Estimates, from a fitted model

Chapter 3 focuses on Zn3Ge, with an ML-estimated hardness H of 3.6 GPa.